ML-r2SCAN with hybrid band edges gives a 1L WSe2 channel with an a-Tm0.6La0.4O0.91N0.39 dielectric (remark: a learned potential made the glass; this method failed a lab check; 4f levels left out) a conduction band offset ΔEc (positive if lower in WSe2) of 2.2 eV.